Crystal & Space group & System & Functional & Heat of solution from its element [eV] \\
\hline
manganese & #213 & dilute Cu impurity & ML-r²SCAN & 0.01 \\